Q: What does ML-r²SCAN give for Pd2HfSb (P63/mmc)?
A: The resistivity ρ at 300 K is 61 μΩ-cm.

Task: estimate the ML-r²SCAN result for a RhZr gate electrode on ZrO2, interfacial oxygen 2 nm⁻² (remark: a learned potential made the glass).
Answer: work per unit area to separate the interface without relaxation 3.97 J/m^2

Task: estimate the ML-r2SCAN+rVV10 result for MoSi2O7 (I212121).
Answer: electron effective mass 6.2 m_e

Q: What does ML-r2SCAN+rVV10 with HSE06 band edges give for Fm-3m SrF2(110) on I4/mmm Ba2SnO4(001), fit 2?
A: The valence band offset ΔEv (positive if lower in Ba2SnO4) is -3.72 eV.

Q: What does ML-r2SCAN with hybrid band edges give for amorphous SrGeO3 on 4H-SiC (remark: a learned potential made the glass; this method failed a lab check)?
A: The conduction band offset ΔEc (positive if lower in 4H-SiC) is 0.01 eV.

Q: What does ML-r²SCAN give for Sr3Ca2Ge2N6 (P-1) (temp. 300 K)?
A: The lattice thermal conductivity without isotope scattering is 2.09 W m⁻¹ K⁻¹.

Q: What does ML-r²SCAN give for LiAu2Ni5 (Fmm2)?
A: The estimated bandgap is 0.00 eV.

Task: estimate the ML-r2SCAN+rVV10 result for NaInS2(10-14) [R-3m] on SrTe(100) [Fm-3m] (remark: this method failed a lab check).
Answer: work of separation 0.47 J/m^2

Q: What does an ML model of a learned potential give for melt-quenched amorphous Si24Se76 (at.%)?
A: The volumetric mass density is 3.32 g/cm³.

Task: estimate the ML-HSE06 + spin-orbit coupling result for the interface of InAs0.1875P0.6875Sb0.125 with In0.1875Al0.8125As0.5Sb0.5, (001) orientation, at the in-plane lattice constant of InAs (remark: this method failed a lab check).
Answer: conduction band offset ΔEc (positive if lower in InAs0.1875P0.6875Sb0.125) 0.90 eV

Task: estimate the ML-r²SCAN result for the (100) surface of Ca4Nb2O9 (P21/c).
Answer: surface energy σ 1.12 J/m^2

Q: What does ML-r2SCAN+rVV10 give for Fm-3m Cu(100) on I4/m Ti4O5(100), fit 3 (remark: this method failed a lab check)?
A: The work of separation is 2.16 J/m^2.

Task: estimate the ML-r²SCAN result for a (201) slab of La2CdSi2 (P4/mbm).
Answer: work function 3.30 eV

Task: estimate the ML-r²SCAN result for CsH3P2O6 (P-1).
Answer: estimated bandgap 6.41 eV

Task: estimate the ML-r²SCAN result for the (10-10) surface of Ti2Nb2SbC3 (P63/mmc).
Answer: work function 3.88 eV

Q: What does ML-r²SCAN give for a (01-15) slab of TiTaAuN (R-3m)?
A: The work function is 3.98 eV.